Formula	Symmetry	System	Method	Remark	Result
cubic ZnBe$_{3}$Se$_{4}$	No. 215	lithium-for-beryllium substitution (LiBe), Δμ at the growth limit of lowest defect ΔH$_{f}$	ML-r2SCAN with HSE06 band edges	further charges may be stable	midgap formation energy -0.30 eV
orthorhombic NaBaP$_{3}$O$_{9}$	No. 19	nitrogen-for-oxygen substitution (NO), Δμ at the growth limit of lowest defect ΔH$_{f}$	ML-r2SCAN with HSE06 band edges	further charges may be stable	midgap formation energy 0.93 eV
NaTl2USe4 (sodium thallium uranium selenide)	P2/m	substitutional arsenic impurity at the selenium site (As_Se), at the chemical potential limit most favorable to the defect	ML-r2SCAN+rVV10 with HSE06 band edges	further charges may be stable	midgap formation energy 0.72 eV
tetragonal ordered Cd$_{0.25}$Zn$_{0.75}$Se	No. 115	copper-for-zinc substitution (CuZn), Δμ at the growth limit of lowest defect ΔH$_{f}$	ML-r2SCAN+rVV10 with HSE06 band edges	further charges may be stable	midgap formation energy 0.23 eV
Ag2BeGeTe4	I-4	Te vacancy, in the growth that favours it most	ML-r2SCAN with HSE06 band edges	further charges may be stable	midgap formation energy 1.67 eV
AgZnAlO3	P21/m	Zn vacancy, in the growth that favours it most	ML-r2SCAN with HSE06 band edges	further charges may be stable	midgap formation energy 2.00 eV
orthorhombic Ca$_{3}$MoN$_{4}$	No. 31	molybdenum interstitial (Mo$_{\mathrm{i}}$), Δμ at the growth limit of lowest defect ΔH$_{f}$	ML-r2SCAN with HSE06 band edges	further charges may be stable	midgap formation energy 5.31 eV
Rb3Ca2MgS3F3	P21/m	O on F's site	an ML model of the study of a defect (r2SCAN+rVV10, against HSE06's band edges)	further charges may be stable	ΔH$_{f}$ of the defect at E$_{F}$ = E$_{VBM}$ + E$_{g}$/2 in its most favorable growth limit 0.47 eV
SrPb3S4	R-3m	Sr vacancy, in the growth that favours it most	ML-r2SCAN+rVV10 with HSE06 band edges	further charges may be stable	midgap formation energy -0.35 eV
RbGe3As3	Pnma	N on As's site, in the growth that favours it most	ML-r2SCAN+rVV10 with HSE06 band edges	further charges may be stable	midgap formation energy 1.70 eV
rhombohedral ScSbS$_{3}$	No. 160	arsenic-for-sulfur substitution (AsS), Δμ at the growth limit of lowest defect ΔH$_{f}$	ML-r2SCAN+rVV10 with HSE06 band edges	further charges may be stable	midgap formation energy 0.49 eV
tetragonal MgZnSn$_{2}$As$_{4}$	No. 82	aluminum-for-tin substitution (AlSn)	an ML model of the study of a defect (r2SCAN+rVV10, against HSE06's band edges)	further charges may be stable	ΔH$_{f}$ of the defect at E$_{F}$ = E$_{VBM}$ + E$_{g}$/2 in its most favorable growth limit 0.38 eV